titanium(IV) carbonate (Pa-3) | ML-r2SCAN | energy separation to the next conduction band 0.00 eV
BiAlSe3 (R3m) | ML-r²SCAN+rVV10 | energy separation to the next conduction band 0.82 eV